Estimated by a model fitted to DFT

Compound; Space group; Case; Functional; Remark; (-1/0) CTL above the VBM [eV]
4H-SiC; P63mc; F on C's site next to Mg on Si's site; ML-predicted HSE06 hybrid DFT; shallow levels aren't counted; 1.88